{"formula": "ZnV4O11", "sg": "P6/mmm, no. 191", "xc": "ML-DFT-r2SCAN", "elastic constant (C44) [GPa]": 19.1}
{"formula": "Ni(HfH3)2C2O4", "sg": "C2/c", "xc": "ML-r2SCAN+U+rVV10", "elastic constant (C44) [GPa]": 21.4}
{"formula": "NiPdRh2", "sg": "P4/mmm, no. 123", "xc": "ML-DFT-r2SCAN", "elastic constant (C44) [GPa]": 130.0}
{"formula": "Ag3Ga2TaO9", "sg": "P-3m1, no. 164", "xc": "ML-DFT-r2SCAN", "elastic constant (C44) [GPa]": 72.0}